According to ML-r²SCAN, the (010) surface of MgAlON [Pca21] (from the bulk band edges) has an ionization potential (IP) of 4.43 eV. At the ML-r²SCAN level, the (0001) surface of Na6CoS4 [P63mc] (from the bulk band edges) shows an ionization potential (IP) of 3.03 eV. According to ML-HSE, the (110) surface of Cu2CdCS4 [I-42m] (from the bulk band edges) has an ionization potential (IP) of 5.93 eV. At the ML-HSE level, the (100) surface plane of IO₂F (iodyl fluoride) [P2₁2₁2₁] (from the bulk band edges) shows an ionization potential (IP) of 8.18 eV. According to ML-HSE, the (001) surface plane of MgSe (magnesium selenide) [P4/nmm] (from the bulk band edges) has an ionization potential (IP) of 6.19 eV. At the ML-r2SCAN+U level, the (20-1) surface of GdMg2Mn4Ge2O13 [C2] (from the bulk band edges) shows an ionization potential (IP) of 5.18 eV. According to ML-HSE, the (101̄1) surface plane of takedaite (calcium orthoborate) (from the bulk band edges) has an ionization potential (IP) of 5.72 eV. According to ML-r2SCAN+rVV10, the (10-10) surface of CaPbTeO6 [P312] (from the bulk band edges) has an ionization potential (IP) of 7.49 eV. According to ML-r2SCAN+U, Mn₂RaO₃(010) surface [Immm] (from the bulk band edges) has an ionization potential (IP) of 3.47 eV. At the ML-HSE level, Zn₃Ba₂Se₅(001) surface [Cmcm] (from the bulk band edges) shows an ionization potential (IP) of 5.22 eV. At the ML-r²SCAN level, 1:2 ordered perovskite barium zinc tantalate(0001) surface (from the bulk band edges) shows an ionization potential (IP) of 4.61 eV. At the ML-HSE level, PtHf₂O₆(001) surface [P2₁/c] (from the bulk band edges) shows an ionization potential (IP) of 7.49 eV. According to ML-HSE, GdCa₂O₃F(001) surface [P4/nmm] (from the bulk band edges) has an ionization potential (IP) of 5.85 eV. According to ML-HSE, VNa₃Se₄(001) surface [P2₁2₁2₁] (from the bulk band edges) has an ionization potential (IP) of 5.35 eV. At the ML-HSE level, InCd₂AgS₄(101) surface [I4̄2m] (from the bulk band edges) shows an ionization potential (IP) of 6.48 eV. At the ML-HSE level, the (010) surface of Al4Si5Ag2Se17 [Aea2] (from the bulk band edges) shows an ionization potential (IP) of 6.47 eV.